Estimated by a model fitted to DFT

3C-SiC (F-43m), Ag on Si's site next to K on C's site; ML-predicted HSE06; binding energy of the complex (isolated defects minus complex) for Ag_Si′ + K_C′ ⇌ (Ag_Si–K_C)′′ 2.65 eV
α-alumina (R-3c), (Hf_Al + N_i) complex; ML-predicted HSE06; binding energy of the complex (isolated defects minus complex) for E_F at the CBM 0.73 eV
monoclinic hafnium oxide (P21/c), (V_Hf + Cu_i) complex; ML-predicted HSE06; binding energy of the complex (isolated defects minus complex) for V_Hf× + Cu_i•• ⇌ (V_Hf–Cu_i)•• 1.86 eV